{"compound": "ScRuRhGa", "space_group": "F4̄3m, no. 216", "method": "ML-DFT-r2SCAN", "interband ε2 (1.25 eV)": 14.5}
{"compound": "NdCuS₂", "space_group": "P2₁/c, no. 14", "method": "ML-DFT-r2SCAN", "electron polaron binding [meV]": 30}
{"compound": "SiAs₂P₂O₁₂", "space_group": "Cmc2₁, no. 36", "method": "ML-r2SCAN+rVV10", "vibrational free energy (200 K) [meV/atom]": 92.1}
{"compound": "Ag₂ZnSiTe₄", "space_group": "I4̄, no. 82", "method": "ML-DFT-r2SCAN", "Young's modulus [GPa]": 45.4}
{"compound": "Y₃Hf₃Al₈", "space_group": "C2/m, no. 12", "method": "ML-DFT-r2SCAN", "mean interband ε2 from 800 to 2500 nm": 36.8}
{"compound": "LiAlSiO₄", "space_group": "I4̄, no. 82", "method": "ML-r2SCAN + SOC", "conduction spin splitting [meV]": 0.0}
{"compound": "CsPH2SO3", "space_group": "Pnma", "method": "ML-r2SCAN + SOC", "conduction spin splitting [meV]": 0.0}
{"compound": "VWReS6", "space_group": "P63/m", "method": "ML-r2SCAN+rVV10 shifted to the HSE06 gap", "refractive index at long wavelengths": 3.48}
{"compound": "AlSCN", "space_group": "Pbcm, no. 57", "method": "ML-DFT-r2SCAN", "hole polaron binding [meV]": 110}
{"compound": "HfAuSiAs", "space_group": "P4/nmm", "method": "ML-r2SCAN+rVV10", "cohesive energy [eV/atom]": 5.11}
{"compound": "GaAl₅O₉", "space_group": "C2/m, no. 12", "method": "ML-DFT-HSE06", "predicted least direct gap [eV]": 6.23}
{"compound": "NbSn₃", "space_group": "Pm3̄m, no. 221", "method": "ML-DFT-r2SCAN", "interband ε2 (1 eV)": 34.7}
{"compound": "a-NbHfTaOx (Nb:Hf:Ta = 45:40:15)", "method": "ML-r2SCAN+rVV10", "remark": "a learned potential made the glass", "mean coordination of the cations": 5.95}
{"compound": "Fm-3m YN(100) on P213 RuSi(100)", "method": "ML-r2SCAN+rVV10 with HSE06 band edges", "conduction offset (film less substrate) [eV]": -0.44}
{"compound": "Hf3NiPd2Al3", "space_group": "P-62m", "method": "ML-DFT-r2SCAN", "interband ε2 (1.5 eV)": 33.3}
{"compound": "CaMn4Gd8", "space_group": "I4/mmm", "method": "ML-DFT-r2SCAN", "states at the Fermi level [per eV per atom]": 0.76}